Estimated by a model fitted to DFT

Pd₂Si(101̄0) (P6̄2m) on top of SrSn₂As₂(0001) (R3̄m)
functional: surrogate r2SCAN+rVV10
work per unit area to separate the interface into two free surfaces: 1.2 J/m2

HfMo₂(100) (Fd3̄m) on top of Si₃Ge(110) (P4̄m2) [diamond structure (100)]
functional: surrogate r2SCAN+rVV10
remark: this method failed a lab check: work of separation
work per unit area to separate the interface into two free surfaces: 5.2 J/m2

Co₂Al₉(101) (P2₁/c) on top of SiC(111)A (F4̄3m)
functional: surrogate r2SCAN+rVV10
remark: this method failed a lab check: work of separation
work per unit area to separate the interface into two free surfaces: 4.6 J/m2

CoAl(110)/Sn-terminated 211 MAX-type Ti₂SnC(0001)
functional: surrogate r2SCAN+rVV10
remark: this method has passed no lab check, and failed one on pairs that react
reversible work per unit area to separate the interface into two free surfaces: 2.7 J/m2

Pmn21 Te2SO7(110) on Pnma BeAl2O4(100)
functional: surrogate r2SCAN+rVV10
work per unit area to separate the interface into two free surfaces: 1.2 J/m2

Ru₅Si₃(010) (Pbam) on top of Pd₇Se₄(010) (P2₁2₁2)
functional: surrogate r2SCAN+rVV10
work per unit area to separate the interface into two free surfaces: 3.1 J/m2

Hf₃Te₂(001) (I4/mmm) on top of PdSi(011) (Pnma)
functional: surrogate r2SCAN+rVV10
work per unit area to separate the interface into two free surfaces: 0.6 J/m2

GaN(110) (F4̄3m) on top of MoSe₂(0001) (P6₃/mmc)
functional: surrogate r2SCAN+rVV10
work per unit area to separate the interface into two free surfaces: 0.4 J/m2

Co(101̄1) (P6₃/mmc) on top of CoSn(0001) (P6/mmm)
functional: surrogate r2SCAN+rVV10
work per unit area to separate the interface into two free surfaces: 4.2 J/m2

Pnma PdGe(101) on P213 PdGa(100)
functional: surrogate r2SCAN+rVV10
work per unit area to separate the interface into two free surfaces: 2.1 J/m2

Cr(100) (Im3̄m) on top of Ag(100) (Fm3̄m)
functional: surrogate r2SCAN+rVV10
work per unit area to separate the interface into two free surfaces: 3 J/m2

NbN(101̄2) (P6̄m2) on top of ScSe(100) (Fm3̄m)
functional: surrogate r2SCAN+rVV10
work per unit area to separate the interface into two free surfaces: 2.7 J/m2

Fm-3m HoAs(100) on Pm-3m AuZn(110)
functional: surrogate r2SCAN+rVV10
work per unit area to separate the interface into two free surfaces: 1.4 J/m2

C(111) (Fd3̄m) on top of B(101̄1) (R3̄m)
functional: surrogate r2SCAN+rVV10
work per unit area to separate the interface into two free surfaces: 5.4 J/m2

Ru₂Si(100) (Pnma) on top of CuSbS₂(001) (Pnma)
functional: surrogate r2SCAN+rVV10
remark: this method failed a lab check: work of separation
work per unit area to separate the interface into two free surfaces: 2.8 J/m2

Ca(001)/Sr-terminated orthorhombic perovskite-type SrZrO₃(101)
functional: surrogate r2SCAN+rVV10
remark: this method failed a lab check: a work of adhesion's change between two substrates
reversible work per unit area to separate the interface into two free surfaces: 0.6 J/m2